Machine-learning estimates for possibly hypothetical materials

Q: What does an ML model of a dielectric-dependent hybrid with spin–orbit coupling give for KTaO3/LaScO3 on Ba0.5Pb0.5TiO3(001) (remark: this method failed a lab check)?
A: The conduction band offset of LaScO3 with respect to KTaO3 is 2.6 eV.

Task: estimate the ML model of a dielectric-dependent hybrid with spin–orbit coupling result for the BiAl0.5Sc0.5O3/SrSnO3 heterojunction grown on NdScO3(001) (remark: this method failed a lab check).
Answer: conduction band offset of SrSnO3 with respect to BiAl0.5Sc0.5O3 -0.2 eV

Task: estimate the ML model of a dielectric-dependent hybrid with spin–orbit coupling result for the β-In0.5Ga1.5O3/β-Al0.5In0.5GaO3 heterojunction grown on β-Al0.5In0.5GaO3(001) (remark: this method failed a lab check).
Answer: conduction band offset of β-Al0.5In0.5GaO3 with respect to β-In0.5Ga1.5O3 0.3 eV

Task: estimate the ML model of a dielectric-dependent hybrid with spin–orbit coupling result for PbZrO3/NaNbO3 on PbTiO3(001) (remark: this method failed a lab check).
Answer: conduction band offset of NaNbO3 with respect to PbZrO3 -0.9 eV

Q: What does an ML model of a dielectric-dependent hybrid with spin–orbit coupling give for the PbTiO3/PbGeO3 heterojunction grown on Ba0.5Pb0.5TiO3(001) (remark: this method failed a lab check)?
A: The conduction band offset of PbGeO3 with respect to PbTiO3 is -1.9 eV.

Task: estimate the ML model of a dielectric-dependent hybrid with spin–orbit coupling result for the PbSnO3/BaZr0.75Ti0.25O3 heterojunction grown on SrSnO3(001) (remark: this method failed a lab check).
Answer: conduction band offset of BaZr0.75Ti0.25O3 with respect to PbSnO3 0.6 eV

Q: What does an ML model of a dielectric-dependent hybrid with spin–orbit coupling give for the NaSbO3/LaAlO3 heterojunction grown on LaAlO3(001) (remark: this method failed a lab check)?
A: The conduction band offset of LaAlO3 with respect to NaSbO3 is 2.5 eV.

Task: estimate the ML model of a dielectric-dependent hybrid with spin–orbit coupling result for NaTa0.5Sb0.5O3/BaSn0.25Ti0.75O3 on NaSbO3(001) (remark: this method failed a lab check).
Answer: conduction band offset of BaSn0.25Ti0.75O3 with respect to NaTa0.5Sb0.5O3 -1.3 eV

Task: estimate the ML model of a dielectric-dependent hybrid with spin–orbit coupling result for the PbHfO3/LaGaO3 heterojunction grown on BaSnO3(001) (remark: this method failed a lab check).
Answer: conduction band offset of LaGaO3 with respect to PbHfO3 0.9 eV

Task: estimate the ML model of a dielectric-dependent hybrid with spin–orbit coupling result for the NaTa0.25Nb0.75O3/NaNbO3 heterojunction grown on KTaO3(001) (remark: this method failed a lab check).
Answer: conduction band offset of NaNbO3 with respect to NaTa0.25Nb0.75O3 -0.1 eV

Task: estimate the ML model of a dielectric-dependent hybrid with spin–orbit coupling result for SrHf0.75Ti0.25O3/Ba0.5Sr0.5Zr0.75Sn0.25O3 on Y0.5Bi0.5Sc0.75Lu0.25O3(001) (remark: this method failed a lab check).
Answer: conduction band offset of Ba0.5Sr0.5Zr0.75Sn0.25O3 with respect to SrHf0.75Ti0.25O3 0.9 eV

Task: estimate the ML model of a dielectric-dependent hybrid with spin–orbit coupling result for the La0.5Bi0.5AlO3/LaAl0.5Sc0.5O3 heterojunction grown on KTaO3(001) (remark: this method failed a lab check).
Answer: conduction band offset of LaAl0.5Sc0.5O3 with respect to La0.5Bi0.5AlO3 1.9 eV

Q: What does an ML model of a dielectric-dependent hybrid with spin–orbit coupling give for the β-Al0.5In0.5GaO3/β-Al0.5Ga1.5O3 heterojunction grown on β-Ga2O3(001) (remark: this method failed a lab check)?
A: The conduction band offset of β-Al0.5Ga1.5O3 with respect to β-Al0.5In0.5GaO3 is 0.4 eV.

Q: What does an ML model of a dielectric-dependent hybrid with spin–orbit coupling give for the β-Al1.5In0.5O3/β-Ga2O3 heterojunction grown on β-Al0.25In0.25Ga1.5O3(001) (remark: this method failed a lab check)?
A: The conduction band offset of β-Ga2O3 with respect to β-Al1.5In0.5O3 is -0.8 eV.

Q: What does an ML model of a dielectric-dependent hybrid with spin–orbit coupling give for β-Al0.75Ga1.25O3/β-Al1.5In0.5O3 on β-AlGaO3(001) (remark: this method failed a lab check)?
A: The conduction band offset of β-Al1.5In0.5O3 with respect to β-Al0.75Ga1.25O3 is 0.1 eV.

Task: estimate the ML model of a dielectric-dependent hybrid with spin–orbit coupling result for the PbGeO3/KNbO3 heterojunction grown on Sr0.5Pb0.5Sn0.5Ti0.5O3(001) (remark: this method failed a lab check).
Answer: conduction band offset of KNbO3 with respect to PbGeO3 1.2 eV

Q: What does an ML model of a dielectric-dependent hybrid with spin–orbit coupling give for La0.5Y0.5Sc0.25In0.75O3/La0.5Bi0.5In0.5Y0.5O3 on Ba0.5Ca0.5ZrO3(001) (remark: this method failed a lab check)?
A: The conduction band offset of La0.5Bi0.5In0.5Y0.5O3 with respect to La0.5Y0.5Sc0.25In0.75O3 is -0.4 eV.

Q: What does an ML model of a dielectric-dependent hybrid with spin–orbit coupling give for the YGaO3/Ba0.5Pb0.5SnO3 heterojunction grown on YIn0.75Lu0.25O3(001) (remark: this method failed a lab check)?
A: The conduction band offset of Ba0.5Pb0.5SnO3 with respect to YGaO3 is -2.2 eV.

Task: estimate the ML model of a dielectric-dependent hybrid with spin–orbit coupling result for the Ca0.5Pb0.5HfO3/Ba0.5Ca0.5SnO3 heterojunction grown on BaTiO3(001) (remark: this method failed a lab check).
Answer: conduction band offset of Ba0.5Ca0.5SnO3 with respect to Ca0.5Pb0.5HfO3 -2.0 eV

Q: What does an ML model of a dielectric-dependent hybrid with spin–orbit coupling give for the PbZr0.25Hf0.75O3/PbGeO3 heterojunction grown on Ba0.5Ca0.5HfO3(001) (remark: this method failed a lab check)?
A: The conduction band offset of PbGeO3 with respect to PbZr0.25Hf0.75O3 is -2.4 eV.

Task: estimate the ML model of a dielectric-dependent hybrid with spin–orbit coupling result for Sr0.5Ca0.5Hf0.75Sn0.25O3/Ba0.5Pb0.5HfO3 on La0.5Bi0.5ScO3(001) (remark: this method failed a lab check).
Answer: conduction band offset of Ba0.5Pb0.5HfO3 with respect to Sr0.5Ca0.5Hf0.75Sn0.25O3 -1.5 eV

Q: What does an ML model of a dielectric-dependent hybrid with spin–orbit coupling give for the K0.5Na0.5TaO3/BiGa0.25Sc0.75O3 heterojunction grown on Sr0.5Pb0.5Hf0.75Sn0.25O3(001) (remark: this method failed a lab check)?
A: The conduction band offset of BiGa0.25Sc0.75O3 with respect to K0.5Na0.5TaO3 is 0.4 eV.

Q: What does an ML model of a dielectric-dependent hybrid with spin–orbit coupling give for the Sr0.5Pb0.5Sn0.75Ti0.25O3/BiLuO3 heterojunction grown on BaTiO3(001) (remark: this method failed a lab check)?
A: The conduction band offset of BiLuO3 with respect to Sr0.5Pb0.5Sn0.75Ti0.25O3 is 0.1 eV.

Q: What does an ML model of a dielectric-dependent hybrid with spin–orbit coupling give for the BiAl0.75Lu0.25O3/Ba0.5Sr0.5Hf0.5Ge0.5O3 heterojunction grown on Ba0.5Ca0.5Sn0.75Ti0.25O3(001) (remark: this method failed a lab check)?
A: The conduction band offset of Ba0.5Sr0.5Hf0.5Ge0.5O3 with respect to BiAl0.75Lu0.25O3 is 2.7 eV.

Q: What does an ML model of a dielectric-dependent hybrid with spin–orbit coupling give for the PbZrO3/YAlO3 heterojunction grown on NdScO3(001) (remark: this method failed a lab check)?
A: The conduction band offset of YAlO3 with respect to PbZrO3 is 2.4 eV.

Q: What does an ML model of a dielectric-dependent hybrid with spin–orbit coupling give for the KTa0.75Nb0.25O3/PbTiO3 heterojunction grown on BaTiO3(001) (remark: this method failed a lab check)?
A: The conduction band offset of PbTiO3 with respect to KTa0.75Nb0.25O3 is 0.1 eV.

Q: What does an ML model of a dielectric-dependent hybrid with spin–orbit coupling give for β-Ga2O3/β-AlIn0.25Ga0.75O3 on β-Al0.5In0.25Ga1.25O3(−201) (remark: this method failed a lab check)?
A: The conduction band offset of β-AlIn0.25Ga0.75O3 with respect to β-Ga2O3 is 0.7 eV.

Q: What does an ML model of a dielectric-dependent hybrid with spin–orbit coupling give for the β-Al1.5In0.25Ga0.25O3/β-Al0.25In0.25Ga1.5O3 heterojunction grown on β-Al0.5Ga1.5O3(010) (remark: this method failed a lab check)?
A: The conduction band offset of β-Al0.25In0.25Ga1.5O3 with respect to β-Al1.5In0.25Ga0.25O3 is -1.0 eV.

Task: estimate the ML model of a dielectric-dependent hybrid with spin–orbit coupling result for β-Al1.5In0.5O3/β-Ga2O3 on β-Al0.75Ga1.25O3(−201) (remark: this method failed a lab check).
Answer: conduction band offset of β-Ga2O3 with respect to β-Al1.5In0.5O3 -0.9 eV

Task: estimate the ML model of a dielectric-dependent hybrid with spin–orbit coupling result for the KNbO3/Ba0.5Pb0.5SnO3 heterojunction grown on PbHf0.5Ge0.5O3(001) (remark: this method failed a lab check).
Answer: conduction band offset of Ba0.5Pb0.5SnO3 with respect to KNbO3 0.2 eV

Q: What does an ML model of a dielectric-dependent hybrid with spin–orbit coupling give for the Ba0.5Sr0.5TiO3/KTaO3 heterojunction grown on BiIn0.75Lu0.25O3(001) (remark: this method failed a lab check)?
A: The conduction band offset of KTaO3 with respect to Ba0.5Sr0.5TiO3 is 0.1 eV.

Q: What does an ML model of a dielectric-dependent hybrid with spin–orbit coupling give for the SrGeO3/SrHfO3 heterojunction grown on SrTiO3(001) (remark: this method failed a lab check)?
A: The conduction band offset of SrHfO3 with respect to SrGeO3 is 3.7 eV.